Calculated results with some random noise added

Within approximate DFT-HSE06, a nearest-neighbor B(Si)–Cu(i) pair in quartz (silicon(IV) oxide) (P3221, trigonal) (remark: the host may rearrange around B_Si–Cu_i(-2); the host may rearrange around Cu_i(-1)) is found to have a binding energy of the complex for (B(Si)–Cu(i))[2-] from B(Si)[-] + Cu(i)[-] (positive if bound) of -0.31 eV. Within approximate DFT-HSE06, a nearest-neighbor Cu(Ga)–Li(i) pair in zinc blende gallium monoarsenide (F-43m, cubic) is found to have a binding energy of the complex for neutral defects (positive if bound) of 1.89 eV. Within approximate DFT-HSE06, a nearest-neighbor F(O)–V(O) pair in alpha-aluminum(III) oxide (R-3c, rhombohedral) is found to have a binding energy of the complex for neutral defects (positive if bound) of 1.73 eV. Within approximate DFT-HSE06, a nearest-neighbor As(Ge)–Bi(Ge) pair in germanium-I is found to have a binding energy of the complex for neutral defects (positive if bound) of -0.19 eV. A nearest-neighbor B(Si)–Cr(i) pair in c-elemental silicon was studied in approximate DFT-HSE06, where its binding energy of the complex for Fermi level in the middle of the gap (positive if bound) equals 0.85 eV. A nearest-neighbor Ca(Hf)–Li(i) pair in monoclinic hafnium(IV) oxide (P21/c, monoclinic) was studied in approximate DFT-HSE06 (remark: the host may rearrange around Ca_Hf–Li_i(+1); the host may rearrange around Ca_Hf(0)), where its binding energy of the complex for Fermi level at the host's own trapped hole's level (positive if bound) equals 0.2 eV. Within approximate DFT-HSE06, a nearest-neighbor V(Hf)–H(i) pair in ordered Hf0.5Zr0.5O2 (Pc, monoclinic) (chemically ordered alloy) (remark: the host may rearrange around v_Hf–H_i(0); v_Hf(0) can rearrange into a lower defect; the host may rearrange around v_Hf(0); v_Hf can rearrange into a lower defect) is found to have a binding energy of the complex for neutral defects (positive if bound) of 5.16 eV. O on N's site next to Ti on Al's site in wurtzite AlN (P63mc) was studied in approximate DFT-HSE06, where its binding energy of the complex for (O(N)–Ti(Al))[-] from O(N)[0] + Ti(Al)[-] (positive if bound) equals 1.47 eV.